Values estimated by a neural network for real and hypothetical materials

Calculations on amorphous S86Al14 oxide with ML-r²SCAN (remark: a learned potential made the glass) yield a static dielectric constant of 5.3.
With ML-r2SCAN+rVV10, we obtain for melt-quenched amorphous 61.1GeO₂-25.7K₂O-9P₂O₅-4.2Na₂O (mol%) (remark: a learned potential made the glass) a density of 3.3 g/cm³.
With ML-r²SCAN, we obtain for Sr5MgZn2 (I4/mcm) a formation energy of -0.1 eV per atom.
Calculations on interstitial Li in BiCuGe2S6 (C2/c) with ML-DD-RSH-CAM (remark: further charges may be stable) yield a transition level above valence band (+1/0) of 2.0 eV.
With ML-r²SCAN, we obtain for an IrGa contact to Cd₂SeTe(110) an interface energy of 0.8 J/m².
With ML-r2SCAN+rVV10, we obtain for a RbLaSe₄(001) slab (P4/nbm) an ionization energy of 1.4 eV.
Calculations on a P-on-In antisite defect (P_In) in InAl₃P₄ (P4̄3m) with ML-DD-RSH-CAM (remark: further charges may be stable) yield a transition level above valence band (+1/0) of 1.7 eV.
Calculations on CaMg2 on Ge(001) with ML-r2SCAN with HSE06 band edges (remark: this method failed a lab check) yield an electron barrier of 0.3 eV.
With ML-r²SCAN, we obtain for PrMg₁₀Zn₁₂SiPt₂ (Cmm2) a plasma frequency of 3.5 eV.
Calculations on HgBe₄I₁₀ (I4̄) with ML-r2SCAN+rVV10 (remark: without LO-TO splitting) yield a highest zone-center phonon of 537 cm⁻¹.
Calculations on YSc₂Mg (P4mm) with ML-r²SCAN yield a formation energy of 0.0 eV per atom.
Calculations on Sr₃Y₂O₆ (I4/mmm) with ML-r2SCAN+rVV10, without spin-orbit coupling, over all directions yield an electron effective mass of 0.6 electron masses.
Calculations on orthorhombic PdSi(101)/tetragonal MgF₂(101), fit 2 with ML-r2SCAN+rVV10 (remark: this method failed a lab check) yield a work of separation of 0.5 J/m².
With ML-r2SCAN+U, we obtain for Cs₂SnPd₃F₁₂ (C2/m) a hole mass of 5 m_e.
With ML-HSE, we obtain for PtHf₂S₅ (Pm) an estimated band gap of 0.7 eV.
With an ML model of a dielectric-dependent hybrid + SOC, we obtain for the junction between Ba₀.₅Sr₀.₅HfO₃ and LaAl₀.₅Y₀.₅O₃, strained to Sr₀.₅Pb₀.₅HfO₃ (001) (remark: this method failed a lab check) an electron barrier from the first layer into the second of 1.0 eV.